K2TiAlIn4Pt11 (space group Cmcm)
functional: ML-DFT-r2SCAN
shear modulus G: 29 GPa

amorphous Si58Zr32Mg10 oxide
functional: ML-r2SCAN+rVV10
remark: a learned potential made the glass
energy of formation: -3.2 eV per atom

Pt6FeV(0001) slab (space group #164)
functional: ML-BEEF-vdW, on RPBE's structures
H adsorption energy (BEEF-vdW): -0.2 eV

Ru2Sr3O9(11-26) slab (space group #167)
functional: ML-DFT-r2SCAN
work function Φ: 5.4 eV

ordered Mg0.5Zn1.5Au (space group #71), neutral point defect v_Mg, at the Mg-rich extreme
functional: ML-DFT-r2SCAN
formation enthalpy: 1.3 eV

single-layer PdSe2 supported on VSe2
functional: ML-r2SCAN+rVV10 with HSE06 band edges
remark: this method failed a lab check
barrier height ΦBn: 1.4 eV

TcO2 (space group #164), point defect Mo_Tc
functional: an ML model of the study of a defect (r2SCAN+rVV10, against HSE06's band edges)
remark: further charges may be stable
defect formation enthalpy at mid-gap EF under the growth conditions most favourable to the defect: 0.1 eV

La2Sc2CBi2(101) slab (space group #139)
functional: ML-r2SCAN+rVV10
surface energy per unit area: 1.1 J/m^2

Zr7Ti7Al9Fe14Pd (space group Amm2)
functional: ML-DFT-r2SCAN
estimated band gap: 0.0 eV

In0.0625Al0.9375As/AlAs on In0.6875Al0.3125As(001)
functional: ML-HSE06 with spin–orbit coupling
remark: this method failed a lab check
conduction-band edge of AlAs above that of In0.0625Al0.9375As: 0.0 eV

Cs2HfAl4O9 (space group C2), (100) surface
functional: ML-DFT-r2SCAN
E_vac − E_VBM: 4.6 eV

crystalline IrRu deposited on a-HfO2
functional: ML-DFT-r2SCAN
remark: a learned potential made the glass; this method failed a lab check
gate electrode EWF: 4.8 eV